Estimated by a model fitted to DFT

We ran ML-predicted r2SCAN+rVV10 on I-42d AgAlSe2(101) on Fm-3m SnF3(100) and found that its separation work is 0.57 J/m^2. When I-42d AgAlTe2(101) on F-43m TbNiSb(110) is calculated with ML-predicted r2SCAN+rVV10, the separation work is 1.09 J/m^2.